Surrogate-model predictions for possibly hypothetical materials (not simulated directly).

ML-r2SCAN run on FePt2Zn [P4/mmm] finished: resistivity ρ at 300 K = 7 uOhm cm
ML-r2SCAN run on largely disordered Pb3Al on amorphous Al2O3 with 7 O/nm² between them (remark: a learned potential made the glass; this method failed a lab check) finished: effective work function = 4.8 eV
ML-r²SCAN+rVV10 with HSE06 band edges run on CuAu(101)/zinc fluoride (110) finished: n-type Schottky barrier = 1.5 eV
ML-r²SCAN+rVV10 run on nickel(100) contact to ML WSSe (Se side down) finished: unrelaxed separation energy per unit area = 1.3 J m⁻²
ML-r2SCAN run on bcc titanium, dilute As solute finished: enthalpy of solution from the pure element = -1.9 eV
ML-r2SCAN run on platinum, dilute Fe solute finished: enthalpy of solution from the pure element = -1.4 eV
ML-r2SCAN run on B₉C₂O₉ [R3m], temperature: 300 finished: lattice contribution to the thermal conductivity at room temperature (directional average, single isotope per element, r2SCAN + BTE) = 70 W/(m·K)
ML-r²SCAN+rVV10 run on amorphous P50Ba16Se30Te4 (remark: a learned potential made the glass) finished: elastic modulus = 25 GPa
ML-HSE06 run on Cd3ZnTe4 [P-43m], interstitial Cd (remark: further charges may be stable) finished: (+1/0) CTL above the VBM = 1.5 eV
ML-r2SCAN run on Bi₃Mn₆Hf₂Te₂O₃ [I4mm] finished: rigidity modulus = 27 GPa
ML-r²SCAN+rVV10 run on tetragonal iron platinum (001) grown on rhombohedral CaGa₂As₂(112̄0) (remark: this method failed a lab check) finished: ideal work of separation = 2.4 J m⁻²
ML-HSE06 run on LiMgPO₄·H₂O [Pna2₁] finished: electronic contribution to the dielectric constant = 2.4